Output of a DFT surrogate for possibly hypothetical materials (not calculations)

Hg₀.₀₆₂₅Zn₀.₁₈₇₅Mg₀.₇₅S₀.₆₂₅Te₀.₃₇₅/AlAsSb (Sb content 25%) heterostructure, strained to InP (001) by ML-HSE06 with spin–orbit coupling (remark: this method failed a lab check) => hole barrier from the first layer into the second -0.81 eV
Hg₀.₁₂₅Mg₀.₈₇₅S₀.₇₅Te₀.₂₅/In₀.₁₂₅Al₀.₆₂₅Ga₀.₂₅As₀.₆₂₅Sb₀.₃₇₅ heterostructure, strained to In₀.₂₅Al₀.₇₅As₀.₇₅Sb₀.₂₅ (001) by ML-HSE06 with spin–orbit coupling (remark: this method failed a lab check) => hole barrier from the first layer into the second -1.30 eV
HgCdSe (Hg content 56.25%)/InGaAs (In content 50%) heterostructure, strained to CdS₀.₇₅Te₀.₂₅ (001) by ML-HSE06 with spin–orbit coupling (remark: this method failed a lab check) => hole barrier from the first layer into the second -0.38 eV
In₀.₃₇₅Ga₀.₆₂₅As₀.₀₆₂₅Sb₀.₉₃₇₅/AlGaAs (Al content 68.75%) heterostructure, strained to GaAs (001) by ML-HSE06 with spin–orbit coupling (remark: this method failed a lab check) => hole barrier from the first layer into the second 1.64 eV
ZnS0.5625Te0.4375/GaAs on GaAs(001) by ML-HSE06 with spin–orbit coupling (remark: this method failed a lab check) => hole barrier from the first layer into the second -0.45 eV
GaAsP (P content 12.5%)/In₀.₁₂₅Al₀.₈₇₅As₀.₃₁₂₅Sb₀.₆₈₇₅ heterostructure, strained to In₀.₃₇₅Ga₀.₆₂₅As (001) by ML-HSE06 with spin–orbit coupling (remark: this method failed a lab check) => hole barrier from the first layer into the second -0.25 eV
InGaAs (In content 18.75%)/GaAsSb (Sb content 25%) heterostructure, strained to GaAs₀.₇₅P₀.₂₅ (110) by ML-HSE06 with spin–orbit coupling (remark: this method failed a lab check) => hole barrier from the first layer into the second -0.31 eV
Hg₀.₃₇₅Zn₀.₆₂₅S₀.₂₅Te₀.₇₅/ZnS heterostructure, strained to Zn₀.₃₇₅Mg₀.₆₂₅S (001) by ML-HSE06 with spin–orbit coupling (remark: this method failed a lab check) => hole barrier from the first layer into the second 1.72 eV
InGaAs (In content 62.5%)/InAs heterostructure, strained to In₀.₄₃₇₅Al₀.₅₆₂₅As (001) by ML-HSE06 with spin–orbit coupling (remark: this method failed a lab check) => hole barrier from the first layer into the second -0.11 eV
In₀.₁₈₇₅Al₀.₀₆₂₅Ga₀.₇₅As/CdMgS (Cd content 12.5%) heterostructure, strained to ZnTe (001) by ML-HSE06 with spin–orbit coupling (remark: this method failed a lab check) => hole barrier from the first layer into the second 2.08 eV
Al0.9375Ga0.0625As0.5P0.5/GaAs0.625P0.375 on GaAs0.125P0.875(001) by ML-HSE06 with spin–orbit coupling (remark: this method failed a lab check) => hole barrier from the first layer into the second -0.65 eV
Al₀.₁₈₇₅Ga₀.₈₁₂₅As₀.₆₈₇₅Sb₀.₃₁₂₅/InAs heterostructure, strained to GaSb (001) by ML-HSE06 with spin–orbit coupling (remark: this method failed a lab check) => hole barrier from the first layer into the second 0.37 eV
GaAs0.4375Sb0.5625/In0.6875Ga0.3125As0.1875P0.8125 on InAs0.625P0.375(001) by ML-HSE06 with spin–orbit coupling (remark: this method failed a lab check) => hole barrier from the first layer into the second 0.57 eV
AlAsSb (Sb content 37.5%)/InAsP (P content 87.5%) heterostructure, strained to InP (001) by ML-HSE06 with spin–orbit coupling (remark: this method failed a lab check) => hole barrier from the first layer into the second 0.30 eV
ZnSe/Si₀.₂₅Ge₀.₆₈₇₅Sn₀.₀₆₂₅ heterostructure, strained to InP (001) by ML-HSE06 with spin–orbit coupling (remark: this method failed a lab check) => hole barrier from the first layer into the second -1.30 eV
ZnCdTe (Zn content 18.75%)/HgMgTe (Hg content 56.25%) heterostructure, strained to Zn₀.₁₂₅Cd₀.₈₇₅Te (001) by ML-HSE06 with spin–orbit coupling (remark: this method failed a lab check) => hole barrier from the first layer into the second 0.00 eV